ML-r2SCAN gives Y3Ti2GaPd4 (Ima2) a resistivity times mean free path along best axis of 15 ×10⁻¹⁶ Ω m².
ML-r2SCAN gives trigonal MgPdYb (P321) a resistivity times mean free path along best axis of 18 ×10⁻¹⁶ Ω m².
ML-r2SCAN gives tetragonal Ni₃Mn₂Ge₂ (P4̄m2) a resistivity times mean free path along best axis of 11 ×10⁻¹⁶ Ω m².
ML-r²SCAN+rVV10 predicts that hexagonal Nb₂P₃W₂N (P6̄) has a resistivity times mean free path along best axis of 16 ×10⁻¹⁶ Ω m².
ML-r2SCAN predicts that CaY2Ni4Ga2 (C2/m) has a resistivity times mean free path along best axis of 10 ×10⁻¹⁶ Ω m².
ML-r2SCAN gives Y2Mg4NiAg (Amm2) a resistivity times mean free path along best axis of 13 ×10⁻¹⁶ Ω m².
ML-r²SCAN+rVV10 gives orthorhombic PtCu₈Al₃Ba₂₄ (Fmmm) a resistivity times mean free path along best axis of 43 ×10⁻¹⁶ Ω m².
ML-r2SCAN gives Th2MnIr2 (Immm) a resistivity times mean free path along best axis of 14 ×10⁻¹⁶ Ω m².
ML-r²SCAN+rVV10 predicts that tetragonal U₃K₄Te₁₀ (I4mm) has a resistivity times mean free path along best axis of 45 ×10⁻¹⁶ Ω m².
ML-r2SCAN gives tetragonal AlMnNi₂ (I4/mmm) a resistivity times mean free path along best axis of 6.8 ×10⁻¹⁶ Ω m².
ML-r2SCAN gives monoclinic CuPd₃Ba₃ (C2) a resistivity times mean free path along best axis of 32 ×10⁻¹⁶ Ω m².
ML-r2SCAN gives monoclinic Y₂SeIr₂ (C2/m) a resistivity times mean free path along best axis of 30 ×10⁻¹⁶ Ω m².
ML-r²SCAN+rVV10 gives monoclinic HfNp₂Na₃Se₆ (C2/m) a resistivity times mean free path along best axis of 35 ×10⁻¹⁶ Ω m².
ML-r2SCAN gives orthorhombic SnLa₂Y (Cmcm) a resistivity times mean free path along best axis of 26 ×10⁻¹⁶ Ω m².
ML-r2SCAN gives tetragonal PtIn₂Hf₉ (P4/mmm) a resistivity times mean free path along best axis of 17 ×10⁻¹⁶ Ω m².
ML-r2SCAN gives Y8Si5Te (I-4) a resistivity times mean free path along best axis of 40 ×10⁻¹⁶ Ω m².